formula & symmetry & method & bulk modulus [GPa] \\
\hline
Mg$_{3}$NPd & P$\bar{3}$m1 & ML-DFT (PBEsol) & 88 \\